At the ML-r2SCAN+rVV10 level, Mg2SiP2Se (I-4m2) (temperature: 300) shows an isotopically pure average lattice thermal conductivity at 300 K (r2SCAN, BTE) of 20 W/(m·K). According to ML-r2SCAN meta-GGA, Fe2OSe2 (Pnma) (temperature: 300) has an isotopically pure average lattice thermal conductivity at 300 K (r2SCAN, BTE) of 4 W/(m·K). At the ML-r2SCAN meta-GGA level, TiAl4C4 (P63mc) (temperature: 300) shows an isotopically pure average lattice thermal conductivity at 300 K (r2SCAN, BTE) of 23 W/(m·K). According to ML-r2SCAN meta-GGA, AlGe2Si4As (Pmm2) (temperature: 300) has an isotopically pure average lattice thermal conductivity at 300 K (r2SCAN, BTE) of 63 W/(m·K). According to ML-r2SCAN+rVV10, LiBeAs (P63/mmc) has an isotopically pure average lattice thermal conductivity at 300 K (r2SCAN, BTE) of 13 W/(m·K). At the ML-r2SCAN meta-GGA level, Ti2ZrN4 (Pnma) (temperature: 300) shows an isotopically pure average lattice thermal conductivity at 300 K (r2SCAN, BTE) of 5 W/(m·K). At the ML-r2SCAN+rVV10 level, LaAgTe2 (P-421m) shows an isotopically pure average lattice thermal conductivity at 300 K (r2SCAN, BTE) of 0.9 W/(m·K). According to ML-r2SCAN+rVV10, K2CsErP2 (Ibam) (temp. 300 K) has an isotopically pure lattice thermal conductivity of 1.1 W/(m·K). According to ML-r2SCAN meta-GGA, Si3As2O9 (Pmn21) (at 300 K) has an isotopically pure lattice thermal conductivity of 2.6 W/(m·K). At the ML-r2SCAN meta-GGA level, ruthenium ditelluride (RuTe2) (Pnnm) (temperature: 300) shows an isotopically pure average lattice thermal conductivity at 300 K (r2SCAN, BTE) of 28 W/(m·K). According to ML-r2SCAN meta-GGA, MnGa2S4 (C2/c) has an isotopically pure average lattice thermal conductivity at 300 K (r2SCAN, BTE) of 6 W/(m·K). At the ML-r2SCAN+rVV10 level, Cd4Cu2Sn2Te7S2 (I-43m) (temperature: 300) shows an isotopically pure average lattice thermal conductivity at 300 K (r2SCAN, BTE) of 2.6 W/(m·K). At the ML-r2SCAN+rVV10 level, KUS3 (P63/mmc) (at 300 K) shows an isotopically pure lattice thermal conductivity of 1.5 W/(m·K). According to ML-r2SCAN+U, NiAl8W7O32 (C2) (temp. 300 K) has an isotopically pure lattice thermal conductivity of 11 W/(m·K). At the ML-r2SCAN meta-GGA level, Ca3CuPtO6 (C2/c) (temp. 300 K) shows an isotopically pure lattice thermal conductivity of 4 W/(m·K). According to ML-r2SCAN+rVV10, V2O4(SO4) (Pnma) (temp. 300 K) has an isotopically pure lattice thermal conductivity of 3 W/(m·K). According to ML-r2SCAN+rVV10, Cu2MgS2 (P-3m1) (temp. 300 K) has an isotopically pure lattice thermal conductivity of 1.6 W/(m·K). At the ML-r2SCAN meta-GGA level, TiZr2O6 (C2/c) shows an isotopically pure average lattice thermal conductivity at 300 K (r2SCAN, BTE) of 4 W/(m·K). At the ML-r2SCAN+U level, TiMnTePtO6 (Cmcm) (temp. 300 K) shows an isotopically pure lattice thermal conductivity of 8 W/(m·K). According to ML-r2SCAN meta-GGA, Ce4NpS10 (I4/m) (temp. 300 K) has an isotopically pure lattice thermal conductivity of 4 W/(m·K). At the ML-r2SCAN+rVV10 level, K5PaS5 (C2/m) (temp. 300 K) shows an isotopically pure lattice thermal conductivity of 1.9 W/(m·K). At the ML-r2SCAN meta-GGA level, La3Mg4AlTeO10 (Cmme) (temp. 300 K) shows an isotopically pure lattice thermal conductivity of 3 W/(m·K). According to ML-r2SCAN+rVV10, Cs3Na2InS4 (P21/c) (temperature: 300) has an isotopically pure average lattice thermal conductivity at 300 K (r2SCAN, BTE) of 0.5 W/(m·K). At the ML-r2SCAN meta-GGA level, RbMgAlP2O8 (P-1) (temp. 300 K) shows an isotopically pure lattice thermal conductivity of 1.5 W/(m·K). According to ML-r2SCAN meta-GGA, W24AsN47 (P1) (temp. 300 K) has an isotopically pure lattice thermal conductivity of 8 W/(m·K). At the ML-r2SCAN meta-GGA level, platinum(II) sulfide (PtS) (P42/mmc) (temperature: 300) shows an isotopically pure average lattice thermal conductivity at 300 K (r2SCAN, BTE) of 82 W/(m·K). According to ML-r2SCAN meta-GGA, NaSO4 (C2/c) (temp. 300 K) has an isotopically pure lattice thermal conductivity of 1.5 W/(m·K). According to ML-r2SCAN meta-GGA, La3TaO7 (P-1) (at 300 K) has an isotopically pure lattice thermal conductivity of 2.8 W/(m·K). At the ML-r2SCAN+U level, NaCu7Bi6O14 (C2/m) (temp. 300 K) shows an isotopically pure lattice thermal conductivity of 2.2 W/(m·K). At the ML-r2SCAN+rVV10 level, TlCeSe2 (R-3m) (temp. 300 K) shows an isotopically pure lattice thermal conductivity of 1.5 W/(m·K). According to ML-r2SCAN+U, Zn2CuP3O11 (P63mc) (at 300 K) has an isotopically pure lattice thermal conductivity of 2.4 W/(m·K). According to ML-r2SCAN meta-GGA, Li2TiN2 (Pmma) (temp. 300 K) has an isotopically pure lattice thermal conductivity of 14 W/(m·K).